Estimates for ideal, clean interfaces

Within ML-r2SCAN+rVV10, CuAu(110) on GdTaO4(010) (remark: this method failed a lab check: work of separation) is found to have a work of separation of 0.82 J/m2.